Au9 In2 Si1 [Immm] by ML-r2SCAN -> spectral reflectance R(λ) at 550 nm 70.0 %
V-ended vanadium diboride (0001)/vanadium(110) interface by ML-r²SCAN+rVV10 (remark: this method failed a lab check) -> equilibrium wetting angle θeq 22 deg
B6 H10 I1 N4 [P42/mnm] by ML-HSE06 -> estimated minimum direct band gap with spin-orbit coupling 4.45 eV
lithium selenide (110)/MgMoN2(10-10) interface by ML-r²SCAN+rVV10 with HSE06 band edges -> CBO (Li2Se − MgMoN2) -0.10 eV
As1 In1 S4 [P-1] by ML-r²SCAN+rVV10 -> TD 213 K
interface of InAs0.625P0.375 with In0.125Al0.875As0.625P0.375, strained to GaAs (001) by ML-HSE06+SOC -> estimated energy gap of In0.125Al0.875As0.625P0.375 1.98 eV
Ag1 Ga1 In1 Sc3 Si2 Ti2 [P4mm] by ML-r2SCAN -> bulk modulus 97 GPa
C9H11Cu2N15 [P-1] by ML-r²SCAN+rVV10 -> separation between the lowest conduction band and the next one of the same spin 0.02 eV
Cu1 Pt4 Si3 Y2 [P-4m2] by ML-r2SCAN -> elastic modulus c13 147 GPa
Zr8OSe2 [C2/m] by ML-r2SCAN -> minimum plasma energy ħω_p 1.95 eV
ScGa(BO3)2 [R32] by ML-r2SCAN -> atomic volume 9.27 Å3/atom
Al1 Cr1 N2 O6 [P21/c] by ML-r²SCAN+U -> maximum spin moment within an atomic sphere 2.53 μ_B